Q: What does ML-r²SCAN with HSE06 band edges give for a MgCu2 contact to InAlAs2(110) (remark: this method failed a lab check)?
A: The ΦBn is 0.5 eV.

Task: estimate the ML-r²SCAN with HSE06 band edges result for a ZrCr2 contact to BP(001) (remark: this method failed a lab check).
Answer: ΦBn 0.9 eV